Surrogate-model predictions

formula & method & remark & interfacial work of separation [J m-2] \\
\hline
Pt$_2$Ge$_3$ (001) on BaHI (001) & estimated r2SCAN+rVV10 & this method failed a lab check: work of separation & 0.34 \\
Pnma PtSi(011) on P63/mmc La(0001) & estimated r2SCAN+rVV10 & - & 3.05 \\
Cs$_2$SnCl$_6$ (111) on HfS$_2$ (0001) & estimated r2SCAN+rVV10 & - & 0.25 \\
Au(111) on HfSi(210) (FeB structure) & estimated r2SCAN+rVV10 & this method has passed no lab check, and failed one on pairs that react & 2.65 \\
Pm-3m LaCd(110) on P63mc GaN(11-20) & estimated r2SCAN+rVV10 & this method failed a lab check: work of separation & 1.98 \\
Cs2PtCl6(111) on top of CaZn2P2(0001) & estimated r2SCAN+rVV10 & - & 0.39 \\
P63/mmc Mo2GaC(0001) on P63/mmc Ti3AlC2(0001) & estimated r2SCAN+rVV10 & - & 5.67 \\
WB (001) on AgAlSe$_2$ (103) & estimated r2SCAN+rVV10 & this method failed a lab check: work of separation & 1.34 \\
P42/mnm V8N(110) on Fm-3m SrS(100) & estimated r2SCAN+rVV10 & this method failed a lab check: work of separation & 1.32 \\
SrPd$_2$ (100) on GaP (110) & estimated r2SCAN+rVV10 & this method failed a lab check: work of separation & 1.79 \\
Pnma CaH2(011) on I41/a CaZnF4(101) & estimated r2SCAN+rVV10 & - & 1.54 \\
I4/mcm Ta2B(101) on I4/mmm TiAl3(001) & estimated r2SCAN+rVV10 & - & 4.22 \\